Estimates, from a fitted model

Columns: ML-estimated volume per atom [Å^3]; ML-estimated formation enthalpy [eV per atom]; ML-estimated bulk modulus B [GPa]; ML-estimated Young's modulus [gigapascals]; ML-estimated thermal conductivity [W/mK]
MnH14C5N3Cl3 | 10.56 -0.37 18 22.4 2.34
Tl8Bi21Sb19Pb4S68 | 25.3 -0.35 37 43.9 0.57
PrLiGa2 | 20.5 -0.57 62 94 15.2
Li11Tb12Fe3O28 | 11.49 -3.03 130 165 2.23
F11FeKZr2 | 14.93 -3.58 45 60 1.41
Ta7S | 17.43 -0.28 220 221 2.40
TlBiSb2Se7 | 27.7 -0.25 33 36.7 0.51
BaGdIO2 | 23.6 -3.14 53 67 1.72